Neural-network predictions (not first-principles results)

ML-HSE06 with spin-orbit coupling where it matters run on K3PaSi2O8 in P-3m1, carriers: both finished: mean electron mass = 21 electron masses
ML-r2SCAN+rVV10 run on trigonal Ba6N3HI2 in P-3m1 finished: mean electron mass = 0.7 electron masses